BeAl2Ge2As4 [P-4], Ge migration by the vacancy mechanism, charge: 2, path: the easiest by ML-r2SCAN+rVV10 on a learned potential's paths → migration barrier 1.5 eV
LaSb$_{3}$ [P3, #143], La hopping between interstitial positions, path: the easiest by ML-r2SCAN+rVV10 on a learned potential's paths → migration barrier 0.9 eV
Sr$_{2}$MgGeSe$_{4}$ [I-42m, #121], Sr vacancy (V$_{Sr}$) diffusion, ion charge: 1, path: the easiest by ML-r2SCAN on a learned potential's paths → migration barrier 1.0 eV
Li$_{3}$Y$_{4}$AgSe$_{2}$S$_{6}$ [C2/m, #12], Y vacancy (V$_{Y}$) diffusion, ion charge: 1, path: the easiest by ML-HSE06 on a learned potential's paths → migration barrier 1.3 eV
lanthanum monogermanide [R32, #155], Ge vacancy (V$_{Ge}$) diffusion, path: the easiest by ML-r2SCAN on a learned potential's paths → migration barrier 0.9 eV
NaTa$_{3}$O$_{8}$ [P2$_{1}$3, #198], Na hopping between interstitial positions, ion charge: 1, path: the easiest by ML-HSE06 on a learned potential's paths → migration barrier 0.7 eV
Sr$_{2}$YFe$_{2}$CrO$_{7}$ [Ima2, #46], Sr vacancy (V$_{Sr}$) diffusion, ion charge: 2, path: the easiest by ML-r2SCAN+U on a learned potential's paths → migration barrier 1.6 eV
C$_{12}$H$_{13}$N$_{5}$O$_{5}$ [P2$_{1}$, #4], C vacancy (V$_{C}$) diffusion, ion charge: 2, path: the easiest by ML-HSE06 on a learned potential's paths → migration barrier 1.0 eV
PbSn$_{3}$Te$_{4}$ [Pm-3m, #221], Te hopping between interstitial positions, path: the easiest by ML-r2SCAN+rVV10 on a learned potential's paths → migration barrier 0.1 eV
TaMo$_{3}$ [Fm-3m, #225], Mo vacancy (V$_{Mo}$) diffusion, path: the easiest by ML-r2SCAN on a learned potential's paths → migration barrier 1.9 eV
Ca$_{7}$Mg$_{14}$CdHg$_{2}$Te$_{24}$ [P2$_{1}$, #4], Te hopping between interstitial positions, path: the easiest by ML-HSE06 on a learned potential's paths → migration barrier 0.5 eV
Sr$_{2}$MnSnO$_{6}$ [Fm-3m, #225], Sr hopping between interstitial positions, ion charge: 2, path: the easiest by ML-r2SCAN on a learned potential's paths → migration barrier 1.2 eV